compound  theory  remark  estimated band gap excluding tail states [eV]
non-crystalline As32Sb18Te50 (at.%)  ML-HSE06 hybrid DFT  a learned potential made the glass  1.28
non-crystalline Te80As20  ML-r²SCAN+D3  a learned potential made the glass  0.88